Estimates for ideal, clean interfaces

Within surrogate r²SCAN+rVV10, NbFeSb(110) (F-43m) covered by ErAs(100) (Fm-3m) (remark: this method failed a lab check: work of separation) is found to have a work of separation of 1.8 J/m^2. Fd-3m SrPd2(111) on P63/m Si3N4(10-10) was studied in surrogate r²SCAN+rVV10 (remark: this method failed a lab check: work of separation), where its work of separation equals 2.4 J/m^2. Within surrogate r²SCAN+rVV10, I4/mmm TiAl3(101) on C2/m Pt3Si(11-1) is found to have a work of separation of 4 J/m^2. the TiO2(110) (brookite structure)–AgMg(110) interface was studied in surrogate r²SCAN+rVV10 (remark: this method failed a lab check: a work of adhesion's change between two substrates), where its work of separation equals 1.3 J/m^2. Sr3BiN(110) (Pm-3m) covered by TiSe(10-10) (P63/mmc) was studied in surrogate r²SCAN+rVV10 (remark: this method failed a lab check: work of separation), where its work of separation equals 0.6 J/m^2. Within surrogate r²SCAN+rVV10, WS2(0001) (P63/mmc) covered by CaIn2P2(10-10) (P63/mmc) is found to have a work of separation of 0.3 J/m^2. Sc2Si2O7(010) (C2/m) covered by Nb3B4(001) (Immm) was studied in surrogate r²SCAN+rVV10 (remark: this method failed a lab check: work of separation), where its work of separation equals 1.8 J/m^2. Within surrogate r²SCAN+rVV10, the Al2SiO5(101) (andalusite structure)–Cu(111) interface (remark: this method failed a lab check: a work of adhesion's change between two substrates) is found to have a work of separation of 0.9 J/m^2. Pd2Si(10-10) (P-62m) covered by Zr(0001) (P63/mmc) was studied in surrogate r²SCAN+rVV10, where its work of separation equals 4.1 J/m^2. Within surrogate r²SCAN+rVV10, SiO2(001) (P41212) covered by K2PdCl6(100) (Fm-3m) is found to have a work of separation of 1.2 J/m^2. Nb3S4(10-10) (P63/m) covered by TiSi2(010) (Cmcm) was studied in surrogate r²SCAN+rVV10, where its work of separation equals 2 J/m^2. Within surrogate r²SCAN+rVV10, Fm-3m HfC(100) on Immm RbO(013) (remark: this method failed a lab check: work of separation) is found to have a work of separation of 0.3 J/m^2. BaSnF6(11-20) (R-3) covered by MoSi2(001) (I4/mmm) was studied in surrogate r²SCAN+rVV10 (remark: this method failed a lab check: work of separation), where its work of separation equals 0.6 J/m^2. Within surrogate r²SCAN+rVV10, PtGe(001) (Pnma) covered by MoC(10-10) (P-6m2) is found to have a work of separation of 2.7 J/m^2. Within surrogate r²SCAN+rVV10, TeO2(101) (P41212) covered by SrNb4O6(001) (P4/mmm) (remark: this method failed a lab check: work of separation) is found to have a work of separation of 1.5 J/m^2. Na2PtO2(011) (Immm) covered by Al2O3(01-12) (R-3c) was studied in surrogate r²SCAN+rVV10, where its work of separation equals 0.7 J/m^2.